ML-DFT-r2SCAN gives Sr6CeGa3Ni4 (Cmmm, No. 65) a ρλ along the most favorable axis of 21.5 ×10⁻¹⁶ Ω m². ML-DFT-r2SCAN predicts that BaAg5In2 (Immm, No. 71) has a ρλ along the most favorable axis of 13.0 ×10⁻¹⁶ Ω m². ML-DFT-r2SCAN gives Ba5Yb2TiCd2P7 (Cmc2_1, No. 36) a ρλ along the most favorable axis of 197 ×10⁻¹⁶ Ω m². ML-DFT-r2SCAN gives LaAg4Al2 (I4/mmm, No. 139) a ρλ along the most favorable axis of 14.8 ×10⁻¹⁶ Ω m².